Machine-learning estimates, not calculations

formula  method  remark  ideal work of separation [J/m²]
cubic NiAl(110)/rhombohedral KPrTe2(0001)  estimated r2SCAN+rVV10  this method failed a lab check: work of separation  0.4
rock-salt NdS(100)/MoSi2-type TaNi2(001)  estimated r2SCAN+rVV10  -  2.12
orthorhombic Pt2Ge3(001)/tetragonal Nb4O5(101)  estimated r2SCAN+rVV10  -  2.09
fcc Th(110)/scheelite-type ZrGeO4(001)  estimated r2SCAN+rVV10  this method failed a lab check: work of separation  2.48